{"formula": "C11H10N4O3S2", "sg": "P-1, no. 2", "xc": "ML-HSE06", "predicted band gap [eV]": 3.04}
{"formula": "CdMnIn4S8", "sg": "P-4", "xc": "ML-HSE06", "predicted band gap [eV]": 2.50}
{"formula": "PbRhPuO6", "sg": "P21", "xc": "ML-HSE06", "predicted band gap [eV]": 1.27}
{"formula": "As1 Au1 Li2", "sg": "Cmcm, no. 63", "xc": "ML-HSE06 with spin-orbit coupling", "predicted band gap [eV]": 0.09}
{"formula": "C10H8Cl4N2Re", "sg": "Pc, no. 7", "xc": "ML-HSE06", "predicted band gap [eV]": 2.77}
{"formula": "Ba1 Ca2 Cd1 S4", "sg": "Pmn21, no. 31", "xc": "ML-DD-r2SCANH with spin-orbit coupling", "predicted band gap [eV]": 4.28}
{"formula": "NbSO4·2H2O", "sg": "R3, no. 146", "xc": "ML-HSE06", "predicted band gap [eV]": 3.26}
{"formula": "Cl1 I2 N3 Sr6", "sg": "P-3m1, no. 164", "xc": "ML-HSE06", "predicted band gap [eV]": 2.88}